Surrogate-model predictions

We ran surrogate HSE06 on a complex of interstitial F and a Mn atom at an interstitial site in ferroelectric orthorhombic HfO2 (remark: shallow levels aren't counted) and found that its -3/-4 level relative to the VBM is 5.76 eV.
When C on Si's site next to Pd on Si's site in silicon is calculated with estimated HSE06 (remark: shallow levels aren't counted), the transition level above valence band (0/-1) is 0.95 eV.
We ran ML-HSE06 on a complex of a zinc atom occupying a zirconium site and a vacancy on the zirconium site in monoclinic ZrO2 and found that its pair binding energy at total charge 0 is 1.23 eV.